Surrogate-model predictions

Compound, Theory, Remark, Interfacial work of separation [J m⁻²]
cubic NdB6 (111) grown on hexagonal Hf2S (0001), ML-r²SCAN+rVV10, -, 3.39
P-3m1 CaMg2N2(10-11) on P4/nbm BaAl2Te4(100), ML-r²SCAN+rVV10, -, 0.3
Tl (0001) in contact with NaCl (110) (rock salt type), ML-r²SCAN+rVV10, this method failed a lab check: a work of adhesion's change between two substrates, 0.35
I4/mmm HfH2(112) on P2/c MgWO4(010), ML-r²SCAN+rVV10, this method failed a lab check: work of separation, 1.61
tetragonal ZnSnP2 (100) grown on kesterite Cu2ZnSnS4 (100), ML-r²SCAN+rVV10, -, 2.01
Pbam Ru5Si3(010) on Fm-3m HfN(100), ML-r²SCAN+rVV10, -, 3.4
monoclinic Ni3Sn4 (001) grown on B2 TbMg (100), ML-r²SCAN+rVV10, -, 2.78
tetragonal CoPt (001) grown on tetragonal AgGaS2 (110), ML-r²SCAN+rVV10, this method failed a lab check: work of separation, 2.53
L12 CuAu3 (110) grown on rhombohedral Pt3Te4 (0001), ML-r²SCAN+rVV10, -, 1.22
rhombohedral RbNdSe2 (10-14) grown on hexagonal Na3P (10-10), ML-r²SCAN+rVV10, -, 0.46
cubic ZnSe (111)B grown on cubic CaF2 (111), ML-r²SCAN+rVV10, -, 0.55
hexagonal Nb5N6 (0001) grown on cubic PrB6 (111), ML-r²SCAN+rVV10, -, 1.93